Rough figures, taken from calculations and perturbed at random.

Question: For Sn migration by the vacancy mechanism in CaF2 (Fm-3m, fluorite-type, on Ca's site, paired with a vacancy of Ca, charge 0), what is the 3D migration energy barrier Em in approximate HSE06? Answer: about 1.8 eV.
Method: approximate r²SCAN; property: 3D migration energy barrier Em; structure: diffusion of interstitial Zr in garnet Y3Al5O12 (Ia-3d, doubly positive) (remark: At the highest saddle the closed shell isn't the lowest electronic state; If the spin changes on the way, to 2 unpaired electrons, the barrier in r2SCAN could be as low as 1.94 eV; If the spin changes on the way, to 2 unpaired electrons, the barrier in HSE06 could be as low as 2.12 eV); value: 1.7 eV.
Turning to silica with a Pt3Fe metal gate (remark: a learned potential made the glass), the approximate r²SCAN work of separation W_sep without relaxation amounts to 0.2 J m-2.
Density functional theory with approximate r²SCAN puts the Arrhenius activation energy for diffusion for Zr migration by the vacancy mechanism in Ti (P63/mmc, hcp, on Ti's site, paired with a vacancy of Ti) at about 3.3 eV.
For Bi replacing Ge or Si at the interface between Si0.75Ge0.25 and the Si(001) substrate (areal density 1.69 × 10¹⁴ cm⁻²) (remark: the alloy is an ordered stand-in), the relative energy (Si site in the 2nd Si atomic layer vs. main interface site) expected from approximate r²SCAN is 0.0 eV.
We consider a Ca–N defect pair (Ca_{Hf}–N_{O}) in monoclinic HfO2 (P21/c), for which the approximate HSE06 (+3/+2) thermodynamic transition level above the valence band edge is about 0.7 eV.
Turning to a Σ3(111) grain boundary in Cu with O at interstitial site 3 and vacancies at both the loose and the tight site, in a 3-fold supercell, the approximate r²SCAN (Ansatz, relaxing) energy of segregation per defect amounts to -0.59 eV.
The approximate r²SCAN functional places the segregation energy from bulk GaAs for Ge in place of Al or Ga at the interface of AlAs on GaAs(001) (0.78×10¹⁴ per cm²) at 0.06 eV.
The short answer is that the approximate r²SCAN migration energy barrier along the [0 1 0] direction for diffusion of interstitial F in β-Ga2O3 (C2/m, singly positive) (remark: The lowest form's or the saddle's largest moves, in the smaller cell and then in HSE06, add up to over 0.8 Å, so HSE06's value is less sure; At the highest saddle the closed shell isn't the lowest electronic state) is 0.9 eV.
Result for a La–Si defect pair (La_{Zr}–Si_{Hf}) in HfZrO4 (Pc, ordered alloy structure), approximate PBE0 level, (0/-1) thermodynamic transition level above the valence band edge: about 1.1 eV.
Applied to substitutional Be on Ge or Si sites at the Si/Si0.75Ge0.25(001) heterointerface (areal density 0.83 × 10¹⁴ cm⁻²) (remark: the alloy is an ordered stand-in), approximate r²SCAN gives the segregation energy from bulk Si0.75Ge0.25 as about 0.03 eV.
The approximate HSE06 prediction for the metastable (+1/0) thermodynamic transition level below the conduction band edge of N on the O site in rutile SnO2 is 2.4 eV.
Note that the approximate HSE06 metastable (0/-1) thermodynamic transition level above the valence band edge for Sn on In's site next to interstitial O in bixbyite In2O3 (Ia-3) is 1.16 eV.
The pair binding energy for neutral pair from neutral constituents (positive means attraction) for a N–vacancy defect pair (N_{O}–V_{O}) in quartz-type GeO2 (remark: N_O–v_O(0) has rearranged away from the named sites), according to approximate HSE06, is 1.2 eV.
Our approximate HSE06 estimate of the (-1/-2) thermodynamic transition level above the valence band edge for a B–Sc defect pair (B_{Si}–Sc_{Si}) in 4H-SiC is 2.1 eV.
Within approximate r²SCAN, the Arrhenius activation energy for diffusion for Ni migration by the vacancy mechanism in Rh (Fm-3m, fcc, on Rh's site, paired with a vacancy of Rh) comes to about 3.6 eV.
Note on the orthorhombic platinum silicide (011)/rhombohedral yttrium oxyfluoride (01-12) interface (remark: this method failed a lab check: a barrier's change between two metals on one substrate): p-SBH with approximate r²SCAN+rVV10 with HSE06 band edges is 4.84 eV.
Using approximate HSE06 + SOC, we find that the electron Schottky barrier shift ΔφBn for Sb substituting for Si in the film (site 10, 4 Ti and 3 Si neighbors) of the amorphous Ti0.50Si0.50/Si contact (wide sample 10) is about -0.1 eV.
